Task: estimate the ML-r2SCAN+rVV10 result for FrMnAs (P4/nmm).
Answer: mean phonon frequency 119 cm-1

Q: What does ML-r2SCAN+rVV10 give for CaNbS₅ (P2₁/m)?
A: The mean phonon frequency is 231 cm-1.

Task: estimate the ML-r2SCAN+rVV10 result for Ge5Se4S6 (I-42d).
Answer: mean phonon frequency 206 cm-1

Q: What does ML-r2SCAN+rVV10 give for AsBi₃Se₆ (Pmc2₁)?
A: The mean phonon frequency is 108 cm-1.